Estimated by a model fitted to DFT

orthorhombic HfO2 (Pca2_1), complex formed by silicon replacing hafnium and scandium replacing hafnium by ML-hybrid DFT (HSE06) (remark: shallow levels aren't counted) -> double donor level (2+/+) above Ev 0.51 eV